Rough figures, taken from calculations and perturbed at random.

Next is the hydrogen–tin complex (H$_{i}$–Sn$_{Ge}$) in zinc-blende SiGe (an ordered alloy) (remark: Sn_Ge(0) can rearrange into a lower defect), where approximate HSE06 puts the binding energy of the complex for E$_F$ at midgap (positive means attraction) at about -0.30 eV.
Here the acceptor level (-/0) above E$_v$ for Al on Si's site next to interstitial C in diamond cubic Si (Fd-3m) (remark: Al_Si–C_i can rearrange into a lower defect) is given by approximate HSE06 as about 0.74 eV.
With exchange and correlation described by approximate HSE06, the binding energy of the complex for neutral defects (positive means attraction) for the carbon–arsenic complex (C$_{As}$–As$_{Ga}$) in zinc-blende GaAs (F$\bar{4}$3m, #216) is 1.1 eV.
In the case of Fm$\bar{3}$m LaS(100) grown on P6$_3$/mmc Dy(10$\bar{1}$0), the separation work from approximate r2SCAN+rVV10 is about 1.2 J m⁻².
Method: approximate r2SCAN; property: donor level (0/+) above E$_v$; structure: the beryllium–aluminum complex (Be$_{Ga}$–Al$_{Ga}$) in monoclinic Ga$_2$O$_3$; value: -0.23 eV.
The approximate HSE06 with spin–orbit coupling number for the E$_v$(Ge) - E$_v$(Si$_{0.0625}$Ge$_{0.8125}$Sn$_{0.125}$) of a Ge/Si$_{0.0625}$Ge$_{0.8125}$Sn$_{0.125}$ heterostructure, strained to Ge (001) is -0.27 eV.
For reference, the approximate HSE06 binding energy of the complex for neutral defects (positive means attraction) for the oxygen–oxygen complex (O$_{F}$–O$_{F}$) in calcium fluoride (CaF$_2$) (Fm$\bar{3}$m, #225) is about 1.51 eV.
Entry for the nitrogen–gallium complex (N$_{O}$–Ga$_{Si}$) in α-quartz SiO$_2$: approximate HSE06 binding energy of the complex for neutral defects (positive means attraction) = about 1.51 eV.
For ZrO$_2$ with a W$_3$Cu overlayer (remark: a learned potential made the glass; doubtful), approximate r2SCAN with HSE06 band edges gives the hole injection barrier as 3.83 eV.
If you need the free energy change per solute atom on segregation from the bulk to grain boundaries for tungsten containing dissolved osmium at 750 kelvin, approximate r2SCAN gives -1.2 eV.
Here the migration barrier E$_m$ in the [1 0 0] direction for migration of the boron interstitial in orthorhombic NiSi is given by approximate r2SCAN as 1.17 eV.
The approximate HSE06 energy of segregation to the interface from within GaAs for selenium substituted for arsenic at the interface of AlAs grown on GaAs(001) (1.56×10¹⁴ per cm²) is about -0.08 eV.
For 1L-BN/1L-Bi$_2$Te$_2$S, we find the approximate r2SCAN+rVV10 with HSE06 band edges E$_c$(BN) - E$_c$(Bi$_2$Te$_2$S) to be 4.06 eV.
For an interfacial Te_Ge or Te_Si defect in the Ge/Si(001) heterostructure (1.69×10¹⁴ per cm²), the interface segregation energy E$_{seg}$ with respect to bulk Si at the approximate r2SCAN level of theory is about 0.1 eV.
For reference, the approximate HSE06 site energy when replacing phosphorus in the interior of InP, with the main interface site taken as zero for oxygen substituted for arsenic or phosphorus at the interface between In$_{0.5}$Al$_{0.5}$As and the InP(001) substrate (1.43×10¹⁴ per cm²) is 0.37 eV.
With the approximate r2SCAN functional, the free energy change per solute atom on segregation from the bulk to grain boundaries for Tl in Ti at 600 K works out to -0.35 eV.
